# Values estimated by a neural network for possibly hypothetical materials (not calculations)

1. Mg<sub>5</sub>O<sub>4</sub>Cl<sub>2</sub>(010) [Cm]: ML-r2SCAN meta-GGA ionisation energy 5.7 eV
2. MgIn/InP (110) Schottky contact: ML-r2SCAN meta-GGA specific interfacial energy 0.2 J m-2